compound & symmetry & theory & interband ε2 at 1 eV \\
\hline
rhombohedral Ca1 Ni9 Y2 & R3m & ML-DFT-r2SCAN & 47.6 \\
orthorhombic Cr2 Ho1 N4 Y1 & Amm2 & ML-DFT-r2SCAN & 8.6 \\
monoclinic Ag2 Cu2 La3 & C2/m & ML-DFT-r2SCAN & 44.2 \\
Hf3IrGa2 & P-3m1 & ML-DFT-r2SCAN & 36.1 \\
orthorhombic La4 P3 Sb1 & Pmmm & ML-r2SCAN+rVV10 & 10.2 \\
tetragonal Ir1 Rh3 Ti4 & P4/mmm & ML-DFT-r2SCAN & 24.1 \\
tetragonal Al1 Ni4 Sb3 Te2 & P-4m2 & ML-DFT-r2SCAN & 25.5 \\
monoclinic Ag3 P1 Rh4 & Pm & ML-DFT-r2SCAN & 39.3 \\
monoclinic Nb8 Pd2 Rh1 & C2/m & ML-DFT-r2SCAN & 71 \\
cubic Sc1 Th1 & F-43m & ML-DFT-r2SCAN & 55.4 \\
monoclinic Ag1 As5 Cu6 Sr1 Y1 & Cm & ML-DFT-r2SCAN & 15.0 \\
orthorhombic C2 Co1 La1 & Amm2 & ML-DFT-r2SCAN & 12.0 \\